Estimated by a model fitted to DFT

Fm-3m ZrC(100) on Im-3m Ta(111); ML-r²SCAN+rVV10; work of separation: 3.5 J/m2
tetragonal TiAl3(001) on a cubic Mg2Ge(110) substrate; ML-r²SCAN+rVV10 (remark: this method failed a lab check: work of separation); work of separation: 2 J/m2
hexagonal NbN(10-11) on a tetragonal AlGaAs2(112) [zincblende (110)] substrate; ML-r²SCAN+rVV10 (remark: this method failed a lab check: work of separation); work of separation: 2.2 J/m2
orthorhombic ScSi(010) on a tetragonal Ga2AsP(100) [zincblende (110)] substrate; ML-r²SCAN+rVV10 (remark: this method failed a lab check: work of separation); work of separation: 1.7 J/m2